# Properties predicted by machine learning (not simulated directly)

[ML-r2SCAN with HSE06 band edges] Sr₃Ta₆Si₄O₂₆ [P6̄2m], interstitial Pd (Pdᵢ), defect formation energy minimized over growth conditions (remark: further charges may be stable): formation energy with Fermi level in mid gap = 0.89 eV
[an ML model of the study of a defect (r2SCAN, against HSE06's band edges)] MgGaON [Pca21], interstitial Mn (remark: further charges may be stable): defect's formation energy in mid-gap, under the growth that favours it = 3.46 eV
[ML-r2SCAN+rVV10 with HSE06 band edges] GaS [P6̄m2], substitutional As impurity at the S site (As(S)), defect formation energy minimized over growth conditions (remark: further charges may be stable): formation energy with Fermi level in mid gap = 0.71 eV
[an ML model of the study of a defect (r2SCAN, against HSE06's band edges)] Sr₂Ga₂O₅ [Pnma], interstitial H (Hᵢ) (remark: further charges may be stable): defect's formation energy in mid-gap, under the growth that favours it = 0.48 eV
[ML-r2SCAN+rVV10 with HSE06 band edges] BaS [P6₃/mcm], substitutional Si impurity at the S site (Si(S)), defect formation energy minimized over growth conditions (remark: further charges may be stable): formation energy with Fermi level in mid gap = 2.17 eV
[ML-r2SCAN+rVV10 with HSE06 band edges] ordered W₀.₅Mo₀.₅S₂ [P6̄m2], substitutional Nb impurity at the Mo site (Nb(Mo)), defect formation energy minimized over growth conditions (remark: further charges may be stable): formation energy with Fermi level in mid gap = -0.36 eV
[an ML model of the study of a defect (r2SCAN, against HSE06's band edges)] Ca₅Ag₂N₄ [P4/ncc], substitutional Y impurity at the Ag site (Y(Ag)) (remark: further charges may be stable): defect's formation energy in mid-gap, under the growth that favours it = 2.64 eV
[ML-r2SCAN with HSE06 band edges] Al₂Mo₃O₁₂ [P2₁/c], substitutional Mg impurity at the Al site (Mg(Al)), defect formation energy minimized over growth conditions (remark: further charges may be stable): formation energy with Fermi level in mid gap = 0.67 eV
[ML-r2SCAN with HSE06 band edges] Cu2InGaTe4 [I-4], interstitial Cl, in the growth that favours it most (remark: further charges may be stable): formation energy with Fermi level in mid gap = 2.24 eV
[ML-r2SCAN with HSE06 band edges] Pb₃SnO₅ [P2₁], substitutional F impurity at the O site (F(O)), defect formation energy minimized over growth conditions (remark: further charges may be stable): formation energy with Fermi level in mid gap = -0.07 eV
[ML-r2SCAN+rVV10 with HSE06 band edges] InAlTe₃ [Cc], interstitial H (Hᵢ), defect formation energy minimized over growth conditions (remark: further charges may be stable): formation energy with Fermi level in mid gap = 1.46 eV
[ML-r2SCAN+rVV10 with HSE06 band edges] ordered ZnTe₀.₅Se₀.₅ [R3m], substitutional S impurity at the Se site (S(Se)), defect formation energy minimized over growth conditions (remark: further charges may be stable): formation energy with Fermi level in mid gap = 0.20 eV
[ML-r2SCAN with HSE06 band edges] In7AlP8 [F-43m], Al vacancy, in the growth that favours it most (remark: further charges may be stable): formation energy with Fermi level in mid gap = 2.57 eV
[ML-r2SCAN+rVV10 with HSE06 band edges] Ce₃CuSiS₇ [R3̄m], S monovacancy (V(S)), defect formation energy minimized over growth conditions (remark: further charges may be stable): formation energy with Fermi level in mid gap = 1.93 eV
[ML-r2SCAN with HSE06 band edges] 3C-AlN, interstitial Na (Naᵢ), defect formation energy minimized over growth conditions (remark: further charges may be stable): formation energy with Fermi level in mid gap = 4.11 eV
[ML-r2SCAN+rVV10 with HSE06 band edges] Sr₂Ga₂Te₅ [Pbca], Sr monovacancy (V(Sr)), defect formation energy minimized over growth conditions (remark: further charges may be stable): formation energy with Fermi level in mid gap = 0.62 eV